BaTe<sub>2</sub> (barium ditelluride) (I4/mcm), N on the Te site (N<sub>Te</sub>) / ML-hybrid DFT (HSE06) (remark: further charges may be stable) / transition level ε(0/-1) measured from the VBM 0.27 eV
Zr4CaCu (P4/mmm) / ML-DFT (r2SCAN) / shear modulus of elasticity 33.2 GPa
Sr-doped GeO<sub>2</sub> glass (14 cation % Sr) / ML-DFT (r2SCAN) (remark: a learned potential made the glass) / predicted band gap (tail states included) 3.46 eV
amorphous Ca84Ta6Sc6Zr4 oxide / ML-r²SCAN with HSE06's shift (remark: a learned potential made the glass; this method failed a lab check) / predicted Tauc gap 4.72 eV
ordered HfGe<sub>0.25</sub>Si<sub>0.75</sub> (P2<sub>1</sub>/m), (111) slab / ML-DFT (r2SCAN) / surface energy σ 1.61 J/m^2
YTaO<sub>4</sub> (yttrium orthotantalate) (P2/c), N on the O site (N<sub>O</sub>) / ML-r²SCAN with HSE06 band edges (remark: further charges may be stable) / transition level ε(0/-1) measured from the VBM 1.94 eV
Zn3O2 (R-3m) / ML-hybrid DFT (HSE06) / predicted E<sub>gap</sub> 0.00 eV
Al<sub>4</sub>Ti<sub>5</sub>Ba (P4/mmm), Ba and Ti on each other's sites, charge: 0 / ML-DFT (r2SCAN) / energy cost of swapping two nearby atoms 3.30 eV